- TaCoAl2 (I4/mmm): ML-r2SCAN formation energy from the elements -0.3 eV/atom
- Zn2TiO4 (P4322), interstitial H, in the growth that favours it most: ML-r2SCAN with HSE06 band edges (remark: further charges may be stable) defect formation energy at mid-gap 0.4 eV
- MnSb4Se7 (Cm), (201) surface: ML-r2SCAN+rVV10 IP 5.1 eV
- β-AlGaO3/β-In0.25Al0.75GaO3 heterostructure, (010) orientation, at the in-plane lattice constant of β-Al0.75In0.5Ga0.75O3: an ML model of a dielectric-dependent hybrid+SOC (remark: this method failed a lab check) valence band discontinuity ΔEv (positive if higher in β-AlGaO3) 0.0 eV
- SrAgScSe3 (Pnma): ML-r2SCAN formation energy from the elements -1.6 eV/atom
- CsMgSe3Y (Cmcm): ML-r2SCAN+rVV10 (remark: without LO-TO splitting) highest-frequency Γ mode without LO–TO splitting 328 1/cm
- BeN4P2(100) surface (I-4): ML-r2SCAN IP 6.3 eV
- amorphous Si18Ga5S77: ML-r2SCAN+D3 (remark: a learned potential made the glass) formation energy -0.4 eV/atom
- Cl6Cu2Pt (P-3): ML-HSE06 estimated band gap 1.9 eV
- BaNi2Ga (R-3m): ML-r2SCAN bare plasma frequency ωpl 4.3 eV
- Ca6InRh2 (Immm): ML-r2SCAN formation energy from the elements -0.4 eV/atom
- crystalline CuW on amorphous ZrO2: ML-r2SCAN (remark: a learned potential made the glass) unrelaxed work of separation 2.7 J/m^2
- TiSe2/single-layer antimonene junction: ML-r2SCAN+rVV10 unrelaxed work of separation W_sep 0.3 J/m^2
- LaSbZn (I4/mmm): ML-r2SCAN+rVV10 modulus of elasticity in shear 33 GPa
- BiScF6 (R-3): ML-HSE06 estimated band gap 6.6 eV
- Tl(0001)/C-terminated Ti3AlC(111) (antiperovskite type) stack: ML-r2SCAN+rVV10 (remark: this method failed a lab check) work of separation W_sep 1.6 J/m^2
- Bi4Ga3LaO12 (C2): ML-r2SCAN estimated band gap 3.2 eV
- Cu2La8Ni3S6Se10 (P-1), nitrogen atom occupying a sulfur lattice site (N_S): ML-HSE06 (remark: further charges may be stable) (0/−) defect level above the top of the valence band 0.2 eV
- CaMg6O8Zn (P4/mmm), one calcium and one magnesium atom with their lattice sites swapped, charge: 0: ML-r2SCAN energy required to interchange two atoms on nearby lattice sites -0.3 eV
- Ga2Ir2Mg (P-3m1): ML-r2SCAN+rVV10 B0 156 GPa
- Ba5Ir4O18Pb (P1): ML-r2SCAN modulus of elasticity in shear 29 GPa
- CrCuF12Mg2Mo (P42/mnm): ML-r2SCAN+U mh* 12 mₑ
- amorphous tungsten-iridium-titanium-boron (57 at.% W, 7 at.% Ir, 2 at.% Ti and 34 at.% B): ML-r2SCAN (remark: a learned potential made the glass) formation energy 0.0 eV/atom
- ordered Th5Hf2.5Ti0.5O16(100) surface (P2), from the bulk band edges: ML-HSE06 IP 6.3 eV